Estimated by a model fitted to DFT

Calculations on Sn on Al's site next to a vacancy of O in α-Al2O3 (R-3c) with ML-DFT-HSE06 (remark: shallow levels aren't counted) yield a transition level above valence band (-2/-3) of 7.76 eV. With surrogate DFT-HSE06, we obtain for the Mn–O complex (Mn$_{Al}$–O$_{N}$) in 2H-AlN a binding energy (positive if they attract) (Mn_Al(-1) + O_N(-1) → Mn_Al–O_N(-2)) of 0.43 eV. Calculations on the Fe–Mn complex (Fe$_{i}$–Mn$_{i}$) in diamond cubic Si (Fd-3m, no. 227) with estimated DFT-HSE06 (remark: shallow levels aren't counted) yield a transition level above valence band (+2/+1) of 0.34 eV. With ML-DFT-HSE06, we obtain for the Br–vacancy complex (Br$_{O}$–Vac$_{O}$) in ferroelectric orthorhombic HfO$_{2}$ (remark: shallow levels aren't counted) a transition level above valence band (+1/-1) of 5.03 eV. With ML-predicted DFT-HSE06, we obtain for the Ag–Ba complex (Ag$_{Sr}$–Ba$_{Sr}$) in tetragonal TiSrO$_{3}$ (I4/mcm, no. 140) a binding energy (positive if they attract) (Fermi level at mid-gap) of -0.09 eV. With ML-predicted DFT-HSE06, we obtain for Zr on Ga's site next to interstitial H in wurtzite GaN (P63mc) a binding energy (positive if they attract) (between neutral defects) of 1.94 eV. Calculations on the Ag–Te complex (Ag$_{Ge}$–Te$_{Ge}$) in diamond-cubic Ge with ML-DFT-HSE06 yield a binding energy (positive if they attract) (between neutral defects) of 2.38 eV. With ML-predicted DFT-HSE06, we obtain for the S–W complex (S$_{i}$–W$_{i}$) in 2H-WS$_{2}$ (P6$_{3}$/mmc, no. 194) (remark: shallow levels aren't counted) a transition level above valence band (+1/0) of 0.94 eV. Calculations on diffusion of the Sr$_{Mg}$-Vac$_{Mg}$ complex in rock-salt MgO (Fm-3m, no. 225) (q=-2) with estimated DFT-r2SCAN yield a migration barrier of 2.49 eV. Calculations on the vacancy–O complex (Vac$_{B}$–O$_{i}$) in zinc-blende BAs with ML-estimated DFT-HSE06 (remark: shallow levels aren't counted) yield a transition level above valence band (0/-1) of 0.66 eV. Calculations on Br on O's site next to interstitial Co in cubic Sc2O3 (Ia-3) with ML-DFT-HSE06 yield a binding energy (positive if they attract) (Br_O(-1) + Co_i(0) → Br_O–Co_i(-1)) of 0.61 eV. With surrogate DFT-HSE06, we obtain for Li incorporated on the La sublattice paired with vanadium in an interstitial position in rhombohedral AlLaO$_{3}$ (R-3c, no. 167) (remark: shallow levels aren't counted) a transition level above valence band (+2/+1) of 1.57 eV. Calculations on interstitial Cr diffusion in orthorhombic Si$_{2}$N$_{2}$O (Cmc2$_{1}$, no. 36) (q=0) with ML-estimated DFT-HSE06 yield a migration barrier of 0.5 eV. Calculations on Hf on Si's site next to Sc on Si's site in α-quartz SiO2 (P3221) with ML-estimated DFT-HSE06 yield a binding energy (positive if they attract) (Hf_Si(0) + Sc_Si(0) → Hf_Si–Sc_Si(0)) of 0.34 eV. With ML-predicted DFT-r2SCAN, we obtain for diffusion of the Sr$_{C}$-Vac$_{C}$ complex in 3C-SiC (F-43m, no. 216) (q=-2) a migration barrier of 4.86 eV. Calculations on I on O's site next to Si on Hf's site in HfSiO4 (I41/amd) with ML-DFT-HSE06 yield a binding energy (positive if they attract) (I_O(0) + Si_Hf(-2) → I_O–Si_Hf(-2)) of 2.08 eV. With ML-estimated DFT-HSE06, we obtain for the Sc–vacancy complex (Sc$_{Ga}$–Vac$_{Ga}$) in beta-Ga$_{2}$O$_{3}$ a binding energy (positive if they attract) (Sc_Ga(0) + v_Ga(-3) → Sc_Ga–v_Ga(-3)) of 0.17 eV. Calculations on the Se–F complex (Se$_{O}$–F$_{i}$) in cubic Y$_{2}$O$_{3}$ (Ia-3, no. 206) with estimated DFT-HSE06 (remark: shallow levels aren't counted) yield a transition level below conduction band (+3/+2) of 4.76 eV. With ML-estimated DFT-r2SCAN, we obtain for interstitial Ti diffusion in zinc-blende ZnSe (F-43m, no. 216) (q=+2) a migration barrier of 1.05 eV. Calculations on the C–Mo complex (C$_{P}$–Mo$_{Ga}$) in zinc-blende GaP with estimated DFT-HSE06 yield a binding energy (positive if they attract) (C_P(-1) + Mo_Ga(0) → C_P–Mo_Ga(-1)) of 0.16 eV. With ML-DFT-HSE06, we obtain for interstitial He diffusion in tetragonal ZrO$_{2}$ (P4$_{2}$/nmc, no. 137) (q=0) a migration barrier of 1.23 eV. Calculations on Al on Si's site next to interstitial Fe in beta-Si3N4 (P63/m) with ML-estimated DFT-HSE06 yield a binding energy (positive if they attract) (Fermi level at the valence band's top) of 1.42 eV. Calculations on interstitial B diffusion in rhombohedral TaLiO$_{3}$ (R3c, no. 161) (q=-1) with ML-estimated DFT-r2SCAN yield a migration barrier of 1.33 eV. Calculations on a vacancy of O next to interstitial vanadium (V, which isn't a vacancy) in bixbyite In2O3 (Ia-3) with surrogate DFT-HSE06 yield a binding energy (positive if they attract) (v_O(+1) + vanadium_i(+1) + e⁻ → v_O–vanadium_i(+1)) of 0.7 eV. Calculations on the Ti–Ti complex (Ti$_{W}$–Ti$_{W}$) in 2H-WSe$_{2}$ with ML-predicted DFT-HSE06 (remark: shallow levels aren't counted) yield a transition level below conduction band (-1/-2) of 0.91 eV. Calculations on C on O's site next to interstitial Cl in wurtzite ZnO (P63mc) with ML-DFT-HSE06 (remark: shallow levels aren't counted) yield a transition level above valence band (+2/+1) of 0.55 eV. With ML-estimated DFT-HSE06, we obtain for the O–Sn complex (O$_{N}$–Sn$_{B}$) in zinc-blende BN a binding energy (positive if they attract) (O_N(+1) + Sn_B(0) → O_N–Sn_B(+1)) of 1.58 eV. With ML-DFT-HSE06, we obtain for the Sc–Sc complex (Sc$_{Ga}$–Sc$_{In}$) in ZnGaInO$_{4}$ (P2/m, no. 10) (ordered arrangement of the alloy atoms) (remark: shallow levels aren't counted) a transition level above valence band (+1/0) of 0.06 eV. Calculations on diffusion of the C$_{Ga}$-Vac$_{Ga}$ complex in zinc-blende GaAs (F-43m, no. 216) (q=-2) with ML-DFT-r2SCAN yield a migration barrier of 2.87 eV. Calculations on the C–O complex (C$_{i}$–O$_{i}$) in hexagonal La$_{2}$O$_{3}$ (P-3m1, no. 164) with ML-predicted DFT-HSE06 yield a binding energy (positive if they attract) (Fermi level at mid-gap) of 2.04 eV. Calculations on N on O's site next to interstitial Ni in rutile GeO2 (P42/mnm) with estimated DFT-HSE06 yield a binding energy (positive if they attract) (N_O(0) + Ni_i(+2) → N_O–Ni_i(+2)) of 0.35 eV. Calculations on the Hf–Na complex (Hf$_{Ca}$–Na$_{i}$) in fluorite CaF$_{2}$ with ML-estimated DFT-HSE06 yield a binding energy (positive if they attract) (Hf_Ca(+2) + Na_i(+1) → Hf_Ca–Na_i(+3)) of -0.66 eV.